These calculated values have been blurred a little, so none is exact

The P–F complex (P$_{C}$–F$_{C}$) in 4H-silicon carbide was studied in approximate HSE06, where its trap level E$_t$ − E$_v$ (2+/1+) equals 2.34 eV.

The vacancy–Mg complex (V$_{Ga}$–Mg$_{Ga}$) in wurtzite gallium(III) nitride was studied in approximate HSE06 (remark: the host may rearrange around Mg_Ga–v_Ga(+1); Mg_Ga–v_Ga can rearrange into a lower defect), where its binding energy E$_b$ for (Mg$_{Ga}$-V$_{Ga}$) (q = +1) from Mg$_{Ga}$ (q = 0) + V$_{Ga}$ (q = +1) (> 0 is attractive) equals 1.53 eV.

The vacancy–Al complex (V$_{O}$–Al$_{Ti}$) in rutile titania [P4$_2$/mnm, no. 136] was studied in approximate HSE06 (remark: sensitive to the host's soft mode), where its binding energy E$_b$ for (Al$_{Ti}$-V$_{O}$) (q = +2) from Al$_{Ti}$ (q = 0) + V$_{O}$ (q = +2) (> 0 is attractive) equals 0.06 eV.

The Y–Ca complex (Y$_{Hf}$–Ca$_{Hf}$) in m-hafnium dioxide was studied in approximate HSE06 (remark: the host may rearrange around Ca_Hf–Y_Hf(0); the host may rearrange around Ca_Hf(0)), where its binding energy E$_b$ for neutral defects (> 0 is attractive) equals 1.28 eV.

Within approximate HSE06, the vacancy–W complex (V$_{Zr}$–W$_{Hf}$) in monoclinic HZO [Pc, no. 7] (chemically ordered alloy) (remark: some electrons of W_Hf–v_Zr(-7) may be the host's own; W_Hf–v_Zr(-7) may not be converged; a level of W_Hf–v_Zr may be missing) is found to have a trap depth E$_c$ − E$_t$ (4−/7−) of -0.65 eV.

Within approximate HSE06, Ga on Al's site next to Si on Al's site in θ-Al2O3 [C2/m] is found to have a trap level E$_t$ − E$_v$ (1+/1−) of 5.75 eV.

Pt interstitial migration in tetragonal InGaAs$_2$ [P$\bar{4}$m2, no. 115] (ordered zinc-blende, 1+ charge state, unpaired electrons: 1) was studied in approximate r2SCAN (remark: The search reached its limit of time before it had tried every likely hop, so a lower path is likelier than usual), where its migration energy along at least the [1 $\bar{1}$ 0] direction equals 0.51 eV.

Within approximate HSE06, the B–As complex (B$_{Si}$–As$_{Si}$) in zinc blende SiGe (chemically ordered alloy) (remark: As_Si–B_Si(0) can rearrange into a lower defect; B_Si(-1) can rearrange into a lower defect) is found to have a binding energy E$_b$ for Fermi level at the valence band maximum (> 0 is attractive) of 0.08 eV.

Within approximate HSE06, Hf on Al's site next to interstitial H in wurtzite AlN [P63mc] is found to have a binding energy E$_b$ for (Hf$_{Al}$-H$_{i}$) (q = 0) from Hf$_{Al}$ (q = +1) + H$_{i}$ (q = -1) (> 0 is attractive) of 1.12 eV.

The C–Pt complex (C$_{i}$–Pt$_{Si}$) in diamond cubic silicon was studied in approximate HSE06 (remark: Pt_Si–C_i(0) can rearrange into a lower defect; the host may rearrange around Pt_Si–C_i(0); Pt_Si–C_i can rearrange into a lower defect), where its trap level E$_t$ − E$_v$ (1+/0) equals 0.14 eV.

Within approximate HSE06, a vacancy of O next to a vacancy of Zn in wurtzite ZnO [P63mc] (remark: at or just beyond a band edge in HSE06) is found to have a trap depth E$_c$ − E$_t$ (0/2−) of 0.48 eV.

Within approximate r2SCAN, H interstitial migration in hexagonal tantalum mononitride [P$\bar{6}$m2, no. 187] (WC-type) is found to have a migration energy (E$_m$) parallel to [0 0 1] of 1.47 eV.

Within approximate r2SCAN, K interstitial migration in cubic magnesia [Fm$\bar{3}$m, no. 225] (rock-salt, 1+ charge state) (remark: The lowest form's or the saddle's largest moves, in the smaller cell and then in HSE06, add up to over 0.8 Å, so HSE06's value is less sure) is found to have an E$_{mig}$ for 3D diffusion of 1.29 eV.

The H–vacancy complex (H$_{i}$–V$_{O}$) in rutile stannic oxide [P4$_2$/mnm, no. 136] was studied in approximate HSE06, where its binding energy E$_b$ for (V$_{O}$-H$_{i}$) (q = +3) from V$_{O}$ (q = +2) + H$_{i}$ (q = +1) (> 0 is attractive) equals -0.83 eV.

Within approximate HSE06, F on O's site next to F on O's site in ZrSiO4 [I41/amd] (remark: F_O–F_O(0) has rearranged away from the named sites; the host may rearrange around F_O–F_O(0); the host may rearrange around F_O–F_O(-1)) is found to have a trap level E$_t$ − E$_v$ (0/1−) of 6.4 eV.

Within approximate HSE06, the vacancy–S complex (V$_{Si}$–S$_{O}$) in alpha-quartz silicon dioxide is found to have a trap level E$_t$ − E$_v$ (2+/0) of 3.33 eV.